Learned estimates of DFT results for materials that may not exist (not first-principles results)

ML-RPBE gives the Ir2InO6 (10-10) surface (P321) a DFT-RPBE adsorption energy E_ads of O of 2.04 eV. ML-RPBE predicts that the ScBaCsTe2Se2 (010) surface (P-1) has a DFT-RPBE adsorption energy E_ads of N of 1.87 eV.